Task: estimate the ML-HSE06 + SOC result for the junction between In$_{x}$Ga$_{1-x}$Sb (x = 0.5) and In$_{0.5}$Al$_{0.5}$As$_{0.625}$Sb$_{0.375}$, strained to In$_{0.125}$Ga$_{0.875}$Sb (001) (remark: this method failed a lab check).
Answer: barrier height for holes going from In$_{0.5}$Ga$_{0.5}$Sb to In$_{0.5}$Al$_{0.5}$As$_{0.625}$Sb$_{0.375}$ 0.6 eV

Task: estimate the ML-HSE06 + SOC result for In0.9375Al0.0625As0.9375Sb0.0625/In0.5Ga0.5P0.5Sb0.5 on InAs0.4375P0.5625(110) (remark: this method failed a lab check).
Answer: barrier height for holes going from In$_{0.9375}$Al$_{0.0625}$As$_{0.9375}$Sb$_{0.0625}$ to In$_{0.5}$Ga$_{0.5}$P$_{0.5}$Sb$_{0.5}$ -0.1 eV

Task: estimate the ML-HSE06 + SOC result for the junction between CdSe and AlSb, strained to InP (001) (remark: this method failed a lab check).
Answer: barrier height for holes going from CdSe to AlSb -1.3 eV

Q: What does ML-HSE06 + SOC give for the junction between In$_{x}$Al$_{1-x}$N (x = 0.125) and In$_{x}$Al$_{1-x}$N (x = 0.1875), strained to GaN (0001) (remark: this method failed a lab check)?
A: The barrier height for holes going from In$_{0.125}$Al$_{0.875}$N to In$_{0.1875}$Al$_{0.8125}$N is -0.2 eV.